# ML estimates for possibly hypothetical materials (not simulated directly)

crystal  symmetry  method  remark  result
Mn₂P  Pnma  ML-PBEsol  -  shear modulus μ 125 GPa
Sr₃ErRhO₆  R-3c  ML-r²SCAN  -  hole effective mass mp* 4 m₀
Sn₀.₁₂Sb₀.₃₂Se₀.₅₆ glass  -  ML-r²SCAN  a learned potential made the glass  static dielectric constant 33
crystalline Nb₃VC₄ gate on a-HfO₂, with 7 O/nm² at the interface  -  ML-r²SCAN  a learned potential made the glass; this method failed a lab check  effective metal work function 4.3 eV